Surrogate-model predictions

ML-estimated r2SCAN+rVV10 run on P4/mmm TiAlN2(001) [rock salt (100)] on Pm-3m PrCd(111) finished: work of separation = 1.53 J/m^2